Estimated by a model fitted to DFT

F-43m GaP(110)/Fm-3m Rb2S(111) junction by ML-estimated r2SCAN+rVV10 -> work of separation 0.3 J/m²